A fitted model's guesses for materials that may not exist

ML-r2SCAN run on IrRh₄₈W₂₃ in Pm, no. 6 finished: intraband plasma frequency = 3.17 eV
ML-HSE06 run on ScNbS4 in P2/c, interstitial Nb (remark: further charges may be stable) finished: trap level E_t − E_v (−1/0) = 1.37 eV